Surrogate-model predictions for real and hypothetical materials:

ML-r²SCAN+rVV10 run on C2H7N4O5PZn in No. 14 finished: elastic constant (C13) = 25 GPa